| Crystal | Space group | Case | Functional | Remark | Result |
|---|---|---|---|---|---|
| Ca2SnO4 | Pbam | (010) surface | an ML model of the study of adsorption in HSE06 (starting from r²SCAN's structures) | - | HSE06 ΔE_ads(H) 0.11 eV |
| magnesium orthosilicate | P-3m1 | vacancy-mediated oxygen self-diffusion, ion charge: -2, path: the easiest | ML-HSE06 on a learned potential's paths | - | migration energy 1.13 eV |
| non-crystalline 87.6HfO2·12.4Sc2O3 | - | - | ML-r²SCAN+rVV10 | a learned potential made the glass | energy of formation -3.75 eV atom⁻¹ |
| Mg12Te5Se2S5 | C2/m | Sn on Se's site | ML-DD-RSH-CAM | further charges may be stable | (0/-) level relative to the valence band maximum 1.36 eV |
| rhenium | Fm-3m | isolated Zr solute atom | ML-r2SCAN meta-GGA | - | solution enthalpy referenced to the pure solute element -0.08 eV |
| In2Ag2Cu3 | C2/m | - | ML-r2SCAN meta-GGA | - | plasma energy 7.45 eV |
| Nb3Ta3Am4Fr2O20 | R-3 | - | ML-r2SCAN meta-GGA | - | plasma energy 0.32 eV |
| Na0.5K0.5NbO3–PbHfO3 heterointerface, pseudomorphic on PrScO3(001) | - | - | an ML model of a dielectric-dependent hybrid + SOC | this method failed a lab check | VBM of K0.5Na0.5NbO3 relative to PbHfO3 -0.65 eV |